According to ML-r2SCAN with HSE06's shift, melt-quenched amorphous Zr-Y-Nb-O (cation ratio Zr:Y:Nb = 52:34:14) (remark: a learned potential made the glass; this method failed a lab check) has a predicted Tauc band gap of 4.59 eV.

According to ML-r²SCAN, melt-quenched amorphous Si-Al-Y-O (cation ratio Si:Al:Y = 50:39:11) (remark: a learned potential made the glass) has an energy of formation of -3.09 eV atom⁻¹.